Properties predicted by machine learning for known or invented materials (not calculations):

ML-r2SCAN+rVV10 gives SbAs3Te6 [C2, no. 5] a CBM effective mass of 0.20 m₀.
ML-r2SCAN+rVV10 gives C26H34Cl4NOPPd [P1] a CBM effective mass of 13 m₀.
ML-r2SCAN+U gives Ni2LuAsO6 [R3] a CBM effective mass of 0.7 m₀.
ML-r2SCAN+rVV10 gives KBa3Mg4InP6 [P-1, no. 2] a CBM effective mass of 0.6 m₀.
ML-r²SCAN predicts that Na2Lu(SiO3)(PO4) [P2_1/m, no. 11] has a CBM effective mass of 0.5 m₀.
ML-HSE06 with spin-orbit coupling where it matters, over all directions gives ordered CaTe0.75Se0.25 [Pmm2, no. 25] a CBM effective mass of 0.4 m₀.
ML-r²SCAN predicts that Cs2TiF7 (cesium titanium fluoride) [C2/c, no. 15] has a CBM effective mass of 33 m₀.
ML-r2SCAN+rVV10 gives Nd2Sc2Sn3O12 [P-1] a CBM effective mass of 0.5 m₀.
ML-r2SCAN+rVV10 gives C20H14Br2 [P21/c] a CBM effective mass of 4 m₀.
ML-r²SCAN gives Ba2YTaO6 (barium yttrium tantalum oxide) [R-3, no. 148] a CBM effective mass of 0.7 m₀.
ML-r²SCAN predicts that CuHg(SO3)2 [P2_1/c, no. 14] has a CBM effective mass of 21 m₀.
ML-r²SCAN predicts that Sr5Al2F16 (strontium aluminum fluoride) [Ccce, no. 68] has a CBM effective mass of 0.6 m₀.
ML-r²SCAN gives YAgSn2S6 [C2/c] a CBM effective mass of 0.4 m₀.
ML-r2SCAN+U+rVV10 gives Na2MnSnCl6 (sodium manganese tin chloride) [P-1, no. 2] a CBM effective mass of 1.2 m₀.
ML-r2SCAN+rVV10 predicts that C11H10Co2I2N2S [P-1, no. 2] has a CBM effective mass of 13 m₀.
ML-r²SCAN predicts that BaNiF4 (barium nickel fluoride) [P2_12_12_1, no. 19] has a CBM effective mass of 21 m₀.
ML-r²SCAN predicts that Ca3Y2O5F2 [I4/mmm, no. 139] has a CBM effective mass of 0.6 m₀.
ML-r2SCAN+rVV10 predicts that Ag2CuScCl6 (silver copper scandium chloride) [P1, no. 1] has a CBM effective mass of 1.9 m₀.
ML-r²SCAN gives NaCo2S3 [P21/m] a CBM effective mass of 4 m₀.
ML-r2SCAN+rVV10 gives C7H9N3O4 [P-1, no. 2] a CBM effective mass of 7 m₀.
ML-r²SCAN predicts that Rb2CuClF3 [Aea2, no. 41] has a CBM effective mass of 12 m₀.
ML-r2SCAN, without spin-orbit coupling, over all directions predicts that Li3Zn2Ca2Al3S10 [I-42d] has a CBM effective mass of 0.5 m₀.
ML-r2SCAN+U gives SnV(BO3)2 [R-3, no. 148] a CBM effective mass of 0.7 m₀.
ML-r²SCAN gives K2Pt3HfS6 (potassium platinum hafnium sulfide) [R-3m, no. 166] a CBM effective mass of 0.7 m₀.
ML-r²SCAN gives Be2Ti3O8 (beryllium titanium oxide) [C2/m, no. 12] a CBM effective mass of 1.5 m₀.
ML-r2SCAN+rVV10 predicts that Ca3SbAs [Cmce, no. 64] has a CBM effective mass of 0.5 m₀.
ML-r²SCAN predicts that SrNb2O6 (strontium niobium oxide) [P-3m1, no. 164] has a CBM effective mass of 2.2 m₀.
ML-r2SCAN+U predicts that Na2PbO2 (sodium lead oxide) [P2_1/c, no. 14] has a CBM effective mass of 0.8 m₀.
ML-r2SCAN+rVV10 gives Rb4Ho3ScS8 (rubidium holmium scandium sulfide) [R-3m, no. 166] a CBM effective mass of 0.6 m₀.
ML-r2SCAN+rVV10 gives C10H11BrClNO3 [P2_1, no. 4] a CBM effective mass of 7 m₀.
ML-r²SCAN gives Li12Ge2S5 [R-3m, no. 166] a CBM effective mass of 0.4 m₀.
ML-r2SCAN+U predicts that SnTcO4I [C2/m, no. 12] has a CBM effective mass of 3 m₀.